Estimates for ideal, clean interfaces

When the AlB2(0001) (P6/mmm)/Ag2SeO4(001) (Fddd) interface is calculated with surrogate r2SCAN+rVV10 (remark: this method failed a lab check: work of separation), the work of separation is 4.75 J/m².
We ran surrogate r2SCAN+rVV10 on the TbMg(100) (Pm-3m)/CaSe(100) (Fm-3m) interface (remark: this method failed a lab check: work of separation) and found that its work of separation is 0.96 J/m².
When the Ta2Ni(211) (I4/mcm)/Au(111) (Fm-3m) interface is calculated with surrogate r2SCAN+rVV10, the work of separation is 4.21 J/m².
When the SrPd2(100) (Fd-3m)/CaSnO3(010) (Pnma) interface is calculated with surrogate r2SCAN+rVV10 (remark: this method failed a lab check: work of separation), the work of separation is 2 J/m².
We ran surrogate r2SCAN+rVV10 on the SrMg(110) (Pm-3m)/MoS2(0001) (P63/mmc) interface (remark: this method failed a lab check: work of separation) and found that its work of separation is 0.99 J/m².
When the Mn2Au(001) (I4/mmm)/Ti6Ge5(110) (Ibam) interface is calculated with surrogate r2SCAN+rVV10, the work of separation is 3.26 J/m².
We ran surrogate r2SCAN+rVV10 on a Ce(111) coating on TaB(101) (CrB type) (remark: this method has passed no lab check, and failed one on pairs that react) and found that its work of separation is 3.54 J/m².
When Pt(111) on TaC(001) (rock salt structure) is calculated with surrogate r2SCAN+rVV10 (remark: this method has passed no lab check, and failed one on pairs that react), the work of separation is 3.41 J/m².
When the TbTe(100) (Fm-3m)/KCl(100) (Fm-3m) interface is calculated with surrogate r2SCAN+rVV10 (remark: this method failed a lab check: work of separation), the work of separation is 0.45 J/m².
When the Hf5Al3N(10-10) (P63/mcm)/Pb2ZrTiO6(100) (I4mm) [perovskite (110)] interface is calculated with surrogate r2SCAN+rVV10 (remark: this method failed a lab check: work of separation), the work of separation is 2.77 J/m².
When P-3m1 MgBr2(0001) on P42/mnm MnO2(101) is calculated with surrogate r2SCAN+rVV10, the work of separation is 0.25 J/m².
When Fm-3m LuS(100) on I41/amd Sn(101) is calculated with surrogate r2SCAN+rVV10, the work of separation is 1.3 J/m².